compound  symmetry  case  method  remark  result
Cd2GeSiN4  I-4  Ge-on-Cd antisite defect, in the growth regime where the defect forms most readily  ML-r2SCAN with HSE06 band edges  further charges may be stable  energy of formation for net charge +2 with the electron chemical potential at the VBM -2.29 eV
film of Y4C5(010) on SrAgP(10-12)  -  -  ML-r2SCAN+rVV10  -  interfacial dipole shift -0.21 eV